Estimates for ideal, clean interfaces

Formula  Functional  Work of separation [J/m²]
P4/nmm SrHCl(001) grown on Pnnm FeP₂(101)  ML-predicted r2SCAN+rVV10  0.39